Predictions of a model fitted to DFT for materials that may not exist (not first-principles results):

ML-r2SCAN+rVV10 with HSE06 band edges gives an interstitial H atom in Bi2O5Se [Aem2] (at the chemical potential limit most favorable to the defect) (remark: further charges may be stable) a formation energy ΔEf with the Fermi level at the center of the bandgap of 0.52 eV.